Estimates for ideal, clean interfaces

{"compound": "tetragonal digallium pentatelluride (101) grown on orthorhombic germanium difluoride (011)", "method": "ML-r2SCAN+rVV10", "work of separation [J/m²]": 0.19}
{"compound": "Ia-3 Lu2O3(100) on I4/mmm Ca4Bi2O(001)", "method": "ML-r2SCAN+rVV10", "work of separation [J/m²]": 1.42}
{"compound": "rhombohedral bismuth(01-15) grown on anti-Ruddlesden-Popper Ca4P2O(101)", "method": "ML-r2SCAN+rVV10", "remark": "this method failed a lab check: work of separation", "work of separation [J/m²]": 1.01}
{"compound": "orthorhombic hafnium monosilicide (210) grown on orthorhombic zinc silicon nitride (010)", "method": "ML-r2SCAN+rVV10", "remark": "this method failed a lab check: work of separation", "work of separation [J/m²]": 2.4}
{"compound": "bcc vanadium(100) grown on rhombohedral cesium oxide (0001)", "method": "ML-r2SCAN+rVV10", "remark": "this method failed a lab check: work of separation", "work of separation [J/m²]": 0.51}
{"compound": "cubic ZrRh3(111) grown on D022 NbGa3(101)", "method": "ML-r2SCAN+rVV10", "work of separation [J/m²]": 4.05}
{"compound": "tetragonal Th2N2Te(102) grown on mullite-type Bi2Al4O9(001)", "method": "ML-r2SCAN+rVV10", "work of separation [J/m²]": 0.92}
{"compound": "hexagonal carbon(0001) grown on orthorhombic indium phosphate (112)", "method": "ML-r2SCAN+rVV10", "remark": "this method failed a lab check: work of separation", "work of separation [J/m²]": 0.28}